Al3VO6 (Pna21), (010) surface / ML-r2SCAN / surface formation energy: 1.73 J/m^2
BiOI monolayer/Cd(101̄0) interface / ML-r²SCAN+rVV10 / unrelaxed work of separation W_sep: 0.30 J/m^2